crystal	space group	method	predicted electronic band gap [eV]
CaGdCuSe₂S	Cmcm	ML-GW (G0W0@HSE06)	2.31
RaZrSeS₂	P-1	ML-HSE06 hybrid DFT	1.40
K₁₁Bi₅O₁₁	Cm	ML-HSE06 hybrid DFT	1.24
Al₂Pb₃Si₂Ge₁₃	P31m	ML-DD-RSH-CAM	0.49
LiCdFeF₆	P-31c	ML-HSE06 hybrid DFT	5.08
IrOs₃Rh₂Se₃	P2₁/c	ML-DD-r2SCANH with spin-orbit coupling	0.28
Ag₂CdSiTeSe₃	Cm	ML-HSE06 hybrid DFT	1.20
Zr4ON4	C2/m	ML-HSE06 hybrid DFT	0.00
Hf2NiGa3	Cm	ML-HSE06 hybrid DFT	0.00
Sr4Zr3Si(BO3)8	R-3	ML-HSE06 hybrid DFT	6.33
NiH₁₈C₂₃S₃N₄	C2/m	ML-HSE06 hybrid DFT	2.77
MgSnTaS₆	P312	ML-HSE06 hybrid DFT	0.00
ZnSnWO₆	Pbcn	ML-GW (G0W0@r2SCAN)	4.34
Gd₂CdO₄	Pbcn	ML-HSE06 hybrid DFT	3.82
KNaAl₂Te₂S₂	C2/c	ML-DD-RSH-CAM with spin-orbit coupling	3.91
Cs₂NaLuAs₂	Ibam	ML-HSE06 hybrid DFT	1.95
GeSi₂N₄	R-3	ML-HSE06 hybrid DFT	5.30
C₁₃H₁₀BrFN₂PdS	P-1	ML-HSE06 hybrid DFT	3.10
Ba₃In₂Ru₄	C2/m	ML-HSE06 hybrid DFT	0.00
BaMg5Ga2Ni5P8	Immm	ML-HSE06 hybrid DFT	0.00
Rb₂Mo₂PaTe₄	C2/m	ML-HSE06 hybrid DFT	0.07
CsVH2Cl8	Fdd2	ML-HSE06 hybrid DFT	2.17
SrSn₂MoO₆	Cm	ML-G0W0 with spin-orbit coupling	2.56
Ba4Sn3O10	C2/c	ML-HSE06 hybrid DFT	3.85